# Properties predicted by machine learning for materials that may not exist (not simulated directly)

potassium lanthanum manganese oxide (KLa4MnO8) in Cmmm, (131) surface plane / ML-r²SCAN / ionisation energy 3.69 eV
rubidium calcium zinc phosphide (RbCa3ZnP3) in Pmm2 / ML-r²SCAN / effective mass of holes 0.86 mₑ
S dissolved in Ni at 500 K / ML-r²SCAN / grain-boundary segregation free energy ΔG_seg -1.26 eV
tetragonal WSi2 (110)/orthorhombic P (010) Schottky contact / ML-r2SCAN+rVV10 with HSE06 band edges (remark: this method failed a lab check) / Ec − EF at the interface 0.25 eV
TlCd(NO2)3 in R3, H_i center / ML-HSE06 (remark: further charges may be stable) / trap level Et − Ev (0/-1) 2.52 eV
lithium scandium telluride (LiScTe2) in R-3m / ML-r²SCAN / bulk modulus K 36.6 GPa
HfO2–largely disordered HfPb interface, with 2 interfacial O atoms per nm² / ML-r²SCAN (remark: a learned potential made the glass) / unrelaxed Wad 3.08 J m-2
amorphous Al63Si34Ga3 oxynitride with 43% N / ML-r²SCAN (remark: a learned potential made the glass) / DC dielectric constant 8.7
Zn3Cd2Te5As5 in P2/c / ML-PBEsol / predicted energy band gap 0.00 eV
Sc4Fe7Si6Ni6Ir in R3 / ML-r²SCAN / bulk modulus K 159 GPa
GaAl2BN4 in Pmn2_1, N_Ga center / ML-HSE06 (remark: further charges may be stable) / trap level Et − Ev (0/-1) 2.59 eV
I41/amd MoB(001) on Pm-3n V3Sn(100) / ML-r2SCAN+rVV10 (remark: this method failed a lab check) / ideal work of separation 4.29 J m-2
K6Si2O7 in P2_1/c, C_O center / ML-DD-RSH-CAM (remark: further charges may be stable) / trap level Et − Ev (0/-1) 5.72 eV
amorphous Ni69Si31 oxide / ML-r2SCAN+rVV10 (remark: a learned potential made the glass) / formation energy per atom -2.16 eV atom⁻¹
amorphous Te-Ge-Se-Co (16 at.% Ge, 8 at.% Se and 4 at.% Co, balance Te) / ML-r²SCAN (remark: a learned potential made the glass) / DC dielectric constant 26.7
intermetallic NiPd4Ag2 in P-1 / ML-r²SCAN / bare plasma frequency ωpl 4.64 eV
strontium iron niobium oxide (Sr4FeNbO8) in Cmmm / ML-r²SCAN / static dielectric constant 34.2
sodium phosphide (Na3P) in P6_3/mmc / ML-r2SCAN+rVV10 / isotope-pure κph at room temperature, averaged over directions (BTE, r2SCAN) 1.70 W/m·K
ScCo in contact with diamond (001) / ML-r2SCAN with HSE06 band edges (remark: this method failed a lab check) / Ec − EF at the interface 4.06 eV
scandium nickel germanide (Sc2NiGe6) in Cmmm, neutral V_Sc center, Sc-rich conditions / ML-r²SCAN / E_form 3.44 eV
Ti16NbC4N7 in I4/mmm / ML-r²SCAN / predicted energy band gap 0.00 eV
TlCuNpS3 in Cmcm / ML-r²SCAN / effective mass of holes 2.55 mₑ
amorphous Zr-B-Sc (42 at.% B and 5 at.% Sc, balance Zr) / ML-r²SCAN (remark: a learned potential made the glass; the modulus is about 15% above a fully relaxed glass's) / elastic modulus 137 GPa
amorphous Te-Sn-Ge (21 at.% Sn and 9 at.% Ge, balance Te) / ML-r2SCAN+rVV10 (remark: a learned potential made the glass) / formation energy per atom 0.00 eV atom⁻¹